Calculated results with some random noise added

crystal  system  theory  remark  result
monoclinic ZrO2  La_Zr-Nb_Zr pair  approximate HSE06  the host may rearrange around La_Zr–Nb_Zr(+2)  +2/+1 ionization level above the VBM 0.13 eV
α-Al2O3  C-on-O substitution and Mg on the Al sublattice side by side  approximate HSE06  -  -1/-2 level, VBM-referenced 4.65 eV